Surrogate-model predictions

At the ML-r2SCAN level, Bi_C + V_C complex carrying total charge +1 in SiC (3C) shows a migration enthalpy of 6.57 eV. According to ML-predicted r2SCAN, the Pt interstitial with charge +4 in TiO2 (anatase) has a rate-limiting migration barrier of 1.78 eV. At the estimated HSE06 level, substitutional Nb on the B sublattice diffusing with a B vacancy in the -1 charge state in BN (F-43m) (zinc-blende) shows a migration barrier of 3.95 eV. At the ML-estimated HSE06 level, interstitial Se diffusion in HfSiO4 (I41/amd) (zircon-type, charge +6) shows a migration energy of 2.07 eV. At the ML-HSE06 level, diffusing Ge interstitials [+2] in tetragonal ZrO2 shows a migration enthalpy of 1.9 eV. According to ML-estimated r2SCAN, C atom at an interstitial site in charge state +2 in Cu2O (cuprite) has a long-range migration barrier of 0.99 eV. According to ML-estimated HSE06, interstitially diffusing Pt [+2] in orthorhombic YF3 has an energy barrier for diffusion (excluding formation) of 2.03 eV. At the surrogate HSE06 level, diffusing Ge interstitials in the 0 charge state in zinc-blende GaSb shows a migration barrier of 0.66 eV. According to ML-r2SCAN, the Cu interstitial with charge +2 in WSe2 (bulk 2H) has a migration energy of 0.71 eV. According to surrogate r2SCAN, Br migration by the interstitial mechanism in GeO2 (P42/mnm) (rutile, charge +1) has a migration barrier of 0.62 eV. According to surrogate r2SCAN, Mn substituting Al and migrating via a Al vacancy [-3] in Al2O3 (R-3c) (corundum) has an activation energy for migration of 2.51 eV. According to surrogate HSE06, I_i^-1 in zinc-blende CdTe has a migration barrier of 0.94 eV.